Surrogate-model predictions

SrHg (100) (Pm-3m) grown on FeS₂ (100) (Pa-3)
functional: ML-r2SCAN+rVV10
remark: this method failed a lab check: work of separation
work of separation per unit area: 1.9 J/m^2

RbHoO₂ (0001) (R-3m) grown on PtS₂ (0001) (P-3m1)
functional: ML-r2SCAN+rVV10
work of separation per unit area: 0.43 J/m^2

C2/m NbTe2(10-1) on P63/mcm Mn5Ge3(10-10)
functional: ML-r2SCAN+rVV10
work of separation per unit area: 0.89 J/m^2

Rh (111) in contact with WO₃ (−101)
functional: ML-r2SCAN+rVV10
remark: this method failed a lab check: a work of adhesion's change between two substrates
interface separation energy: 0.78 J/m^2

Al3Sc(111) on BeAl2O4(101) (olivine structure)
functional: ML-r2SCAN+rVV10
remark: this method failed a lab check: a work of adhesion's change between two substrates
interface separation energy: 1.43 J/m^2

Li(110) on KBr(001) (rock salt structure)
functional: ML-r2SCAN+rVV10
remark: this method failed a lab check: a work of adhesion's change between two substrates
interface separation energy: 0.27 J/m^2

Pt (110) (Fm-3m) grown on Ti₃Se₄ (10-10) (P6₃/m)
functional: ML-r2SCAN+rVV10
work of separation per unit area: 2.84 J/m^2

P63/mmc V2AlC(0001) on Pm-3m TaIr3(111)
functional: ML-r2SCAN+rVV10
work of separation per unit area: 6.81 J/m^2

V₃Si (100) (Pm-3n) grown on PrOCl (001) (P4/nmm)
functional: ML-r2SCAN+rVV10
remark: this method failed a lab check: work of separation
work of separation per unit area: 0.65 J/m^2

Nb₅Si₃ (101) (I4/mcm) grown on In (101) (I4/mmm)
functional: ML-r2SCAN+rVV10
work of separation per unit area: 2.49 J/m^2

Li(110) on LaInO3(010) (orthorhombic perovskite structure)
functional: ML-r2SCAN+rVV10
remark: this method failed a lab check: a work of adhesion's change between two substrates
interface separation energy: 3.37 J/m^2

R-3m Pt3Te4(0001) on Fm-3m ThSe(100)
functional: ML-r2SCAN+rVV10
work of separation per unit area: 1.17 J/m^2

Al (110) (Fm-3m) grown on PbF₂ (110) (Fm-3m)
functional: ML-r2SCAN+rVV10
remark: this method failed a lab check: work of separation
work of separation per unit area: 0.95 J/m^2

Mo (100) (Im-3m) grown on V₃S (110) (I-42m)
functional: ML-r2SCAN+rVV10
work of separation per unit area: 5.4 J/m^2

F-43m ScAuSn(100) on Fm-3m LiI(100)
functional: ML-r2SCAN+rVV10
work of separation per unit area: 0.43 J/m^2

HoMg (110) (Pm-3m) grown on Co₂Al₉ (001) (P2₁/c)
functional: ML-r2SCAN+rVV10
work of separation per unit area: 2.64 J/m^2

Ag₂GeS₃ (110) (Cmc2₁) grown on MnTe (10-10) (P6₃/mmc)
functional: ML-r2SCAN+rVV10
work of separation per unit area: 0.62 J/m^2

TaSi₂ (10-10) (P6₄22) grown on BeS (110) (F-43m)
functional: ML-r2SCAN+rVV10
remark: this method failed a lab check: work of separation
work of separation per unit area: 1.28 J/m^2

BiI₃ (0001) (R-3) grown on PrCuS₂ (001) (P2₁/c)
functional: ML-r2SCAN+rVV10
work of separation per unit area: 0.26 J/m^2

Co (10-10) (P6₃/mmc) grown on CaTe (100) (Fm-3m)
functional: ML-r2SCAN+rVV10
remark: this method failed a lab check: work of separation
work of separation per unit area: 1.17 J/m^2

Pm-3m ScPd3(110) on Pm-3m TbMg(100)
functional: ML-r2SCAN+rVV10
work of separation per unit area: 3.8 J/m^2

BaAgP (10-10) (P6₃/mmc) grown on CaS (100) (Fm-3m)
functional: ML-r2SCAN+rVV10
work of separation per unit area: 0.54 J/m^2

Cmcm Zr3AlN(021) on Im-3m Na(100)
functional: ML-r2SCAN+rVV10
work of separation per unit area: 1.1 J/m^2

K (110) in contact with SrMoO₄ (001)
functional: ML-r2SCAN+rVV10
remark: this method failed a lab check: a work of adhesion's change between two substrates
interface separation energy: 0.52 J/m^2

KMgF₃ (100) (Pm-3m) grown on Cu₂ZnGeTe₄ (001) (I-4)
functional: ML-r2SCAN+rVV10
work of separation per unit area: 0.37 J/m^2

Ru₂B₃ (10-10) (P6₃/mmc) grown on InAs (110) (F-43m)
functional: ML-r2SCAN+rVV10
remark: this method failed a lab check: work of separation
work of separation per unit area: 1.62 J/m^2

ZrTe₂ (0001) (P-3m1) grown on LuPd (110) (Pm-3m)
functional: ML-r2SCAN+rVV10
work of separation per unit area: 1.59 J/m^2

ZnCr₂O₄ (110) (Fd-3m) grown on PbF₂ (110) (Fm-3m)
functional: ML-r2SCAN+rVV10
work of separation per unit area: 1.13 J/m^2

Hf (10-10) (P6₃/mmc) grown on GaF₃ (01-12) (R-3c)
functional: ML-r2SCAN+rVV10
remark: this method failed a lab check: work of separation
work of separation per unit area: 2.8 J/m^2

PdGa (100) (P2₁3) grown on HoMg (110) (Pm-3m)
functional: ML-r2SCAN+rVV10
work of separation per unit area: 2.65 J/m^2

Ta (100) (Im-3m) grown on NiSb₂ (101) (Pnnm)
functional: ML-r2SCAN+rVV10
work of separation per unit area: 2.95 J/m^2

P63/mcm Zr5Si3(0001) on I4/mmm Pt2Si(101)
functional: ML-r2SCAN+rVV10
work of separation per unit area: 3.51 J/m^2